Estimates, from a fitted model

# ML-estimated thermal conductivity κ [W/m·K]; ML-estimated Debye temperature [K]; ML-estimated energy of formation [eV/atom]; ML-estimated highest phonon frequency [cm⁻¹]; ML-estimated mean atomic volume [Å³]
Nb2PdS6: 13.0 269 -0.90 443 18.96
SrBi2O4: 1.76 201 -1.82 640 18.19
Ca0.83Sr0.17F2: 4.39 471 -4.24 376 13.90
Li6MoN4: 5.4 602 -0.75 882 10.02
Cd0.84Mg0.16Se: 2.80 186 -0.83 283 27.6
GdAgSb: 1.20 219 -0.76 168 24.5
LiAgI2O4: 1.03 205 -0.69 695 16.09
HfMgN2: 11.4 570 -1.69 613 11.11
HfSe5: 3.38 156 -0.74 280 25.6
CsRe3S4Cl2: 1.75 152 -0.88 496 25.0
AgPrSeO: 1.65 253 -2.09 411 19.36
Cs3Ni2F7: 1.45 228 -2.62 485 18.63
GdOs4Sb12: 2.75 263 -0.25 233 23.3
Te2FeSe: 1.73 225 -0.20 259 23.5
NiRhS2: 13.8 332 -0.47 404 15.40
KGa5O8: 5.4 437 -2.26 843 12.71
Sc(BO2)3: 17.3 800 -3.03 1431 9.21
SnTe2: 1.66 153 -0.21 173 31.5
RbCdBi: 1.24 134 -0.35 130 37.4
Si2NbSe4: 2.48 234 -0.67 482 22.9
Ru15Ir2S15: 4.65 355 -0.44 431 15.42
ZnCoSb: 18.7 320 -0.14 242 17.10
Sr(HO)2: 8.1 337 -2.01 3942 11.96
LaBe3P3 [Pnma]: 5.8 517 -0.83 591 15.92
BaEr2CoS5: 1.12 271 -1.97 380 22.0
Sc2Si2S7: 2.91 342 -1.43 626 21.6
RbGeIO6: 3.26 315 -1.22 761 15.52
Rb3Tb3Zn3GeTe11: 0.64 159 -1.07 211 33.6
LaTaTeO6: 1.71 318 -2.72 857 14.51
Si0.23Ge0.77: 24.2 401 -0.04 416 22.0
Nb4SnS4: 4.24 317 -1.01 407 19.13
Ba2AgCl5: 0.68 190 -2.36 213 28.2